Calculated results with some random noise added

{"formula": "α-Al2O3", "case": "Y-on-Al substitution in the first coordination shell of a single Hf atom replacing Al", "xc": "approximate HSE06", "binding energy (positive if they attract) (Hf_Al(-1) + Y_Al(0) → Hf_Al–Y_Al(-1)) [eV]": 0.85}
{"formula": "wurtzite GaN", "case": "S_N-Si_Ga complex", "xc": "approximate HSE06", "binding energy with the Fermi level at mid-gap [eV]": -0.7}